{"compound": "film of Ca (111) on Ni2Si (100)", "method": "ML-r²SCAN+rVV10", "remark": "this method failed a lab check", "work of separation [J m⁻²]": 2.6}
{"compound": "amorphous W80B12C8", "method": "ML-r²SCAN", "remark": "a learned potential made the glass; the modulus is about 15% above a fully relaxed glass's", "Young's modulus (Y) [GPa]": 250}
{"compound": "Mg3Be7TeSe9", "space_group": "P21", "method": "ML-G0W0 with spin-orbit coupling", "estimated E_gap [eV]": 4.6}
{"compound": "Ta3Mo on amorphous ZrO2", "method": "ML-r²SCAN", "remark": "a learned potential made the glass; this method failed a lab check", "eWF [eV]": 4.0}